Estimated by a model fitted to DFT

1. m-HfO2, B_Hf-Ti_Hf pair: surrogate HSE06 association energy for B_Hf(-2) + Ti_Hf(-1) → B_Hf–Ti_Hf(-3) 0.06 eV
2. wurtzite AlN, Fe on Al's site next to Mn on Al's site: surrogate HSE06 stabilization energy of the pair in Fe_Al(0) + Mn_Al(+1) → Fe_Al–Mn_Al(+1) 0.22 eV
3. ZnTe (space group F-43m), W on Zn's site next to a vacancy of Zn: estimated HSE06 binding energy (positive if they attract) (between neutral defects) 1.93 eV
4. α-quartz SiO2 (space group P3221), interstitial F next to interstitial N: estimated HSE06 association energy for F_i(0) + N_i(+1) → F_i–N_i(+1) 2.52 eV
5. InGaZnO4, interstitial Nb, q = +3, ordered crystalline: ML-estimated HSE06 long-range migration barrier 1.24 eV
6. 2H-WSe2 (space group P63/mmc), one Mn atom in an interstitial position immediately neighbouring the Mo_W substitutional defect: estimated HSE06 binding energy for E_F pinned at the conduction band's bottom 0.05 eV
7. 4H-SiC (space group P63mc), platinum atom occupying a silicon site paired with silicon replacing a carbon atom: estimated HSE06 pair binding energy for a Fermi level at mid-gap 1.18 eV
8. In2O3 (space group Ia-3), P interstitial, q = +3, bixbyite: ML-HSE06 migration barrier 1.51 eV
9. h-BN (space group P63/mmc), nearest-neighbour pair of substitutional Zr on the B site and Se on the N sublattice: estimated HSE06 (remark: shallow levels aren't counted) distance of the 0/-1 level below the conduction band 0.16 eV
10. diamond, Sn substituting for C and a single Sb atom replacing C side by side: ML-predicted HSE06 charge-neutral pair binding energy -3.4 eV
11. HfZrO4 (space group Pc), extra N atom between lattice sites paired with one Fe atom in an interstitial position at nearest-neighbour distance, an ordered alloy: estimated HSE06 (remark: shallow levels aren't counted) transition level above valence band (+4/+3) 1.49 eV
12. α-Al2O3, nearest-neighbor pair of a Fe atom at an interstitial site and a missing O atom: estimated HSE06 (remark: shallow levels aren't counted) thermodynamic charge transition level (+5/+4) from the valence band 0.76 eV